Estimates from a network trained on simulations for materials that may not exist

Gd₃CrTa₁₂O₃₆ [Cm], (110) face by ML-DFT (r2SCAN) → surface formation energy 1.21 J/m2